These calculated values have been blurred a little, so none is exact

cubic GaAs, Ga–Sn defect pair (Ga_As–Sn_Ga)
functional: approximate hybrid DFT (HSE06)
remark: Ga_As–Sn_Ga(+1) can rearrange into a lower defect; Ga_As–Sn_Ga(0) can rearrange into a lower defect
transition level above valence band (+1/0): -0.02 eV